According to ML-HSE06, NaInSnS4 (space group I-4) has a predicted band gap of 3.2 eV.

According to ML-HSE06, Rb2CdAs2S6 (space group P2_1/c, monoclinic) has a predicted band gap of 3.1 eV.

According to ML-HSE06, IrAs (space group Pnma) has a predicted band gap of 0.0 eV.

According to ML-HSE06, the barium manganese niobium oxide BaMnNb2O8 (space group R-3, rhombohedral) has a predicted band gap of 4.0 eV.